Task: estimate the ML-r2SCAN result for amorphous Si0.7Ta0.3OxNy (N/(N+O) = 0.07) (remark: a learned potential made the glass).
Answer: form. energy -2.76 eV atom⁻¹

Task: estimate the ML-r2SCAN result for amorphous 58.9MgO·32.6SiO2·5.3Al2O3·3.2TiO2 (remark: a learned potential made the glass).
Answer: form. energy -2.95 eV atom⁻¹

Q: What does ML-r2SCAN give for amorphous Al0.48Ta0.29Ga0.23O1.79 (remark: a learned potential made the glass)?
A: The form. energy is -2.89 eV atom⁻¹.

Task: estimate the ML-r2SCAN result for amorphous Si0.64Al0.26Sc0.1O1.82 (remark: a learned potential made the glass).
Answer: form. energy -3.02 eV atom⁻¹

Q: What does ML-r2SCAN give for amorphous Si59Al41 oxynitride with 33% N (remark: a learned potential made the glass)?
A: The form. energy is -2.29 eV atom⁻¹.

Q: What does ML-r2SCAN give for amorphous As75Sr25 oxynitride with 7% N (remark: a learned potential made the glass)?
A: The form. energy is -2.07 eV atom⁻¹.

Task: estimate the ML-r2SCAN+D3 result for amorphous Cr12Ge24Se9Te55 (remark: a learned potential made the glass).
Answer: form. energy -0.09 eV atom⁻¹

Task: estimate the ML-r2SCAN result for amorphous Mg0.36Y0.3Si0.22Ti0.12OxNy (N/(N+O) = 0.31) (remark: a learned potential made the glass).
Answer: form. energy -2.60 eV atom⁻¹